Estimated by a model fitted to DFT

surrogate hybrid DFT (HSE06) gives a vacancy of Si next to interstitial Ni in diamond cubic Si in Fd-3m (remark: shallow levels aren't counted) a transition level below conduction band (0/-1) of 0.57 eV.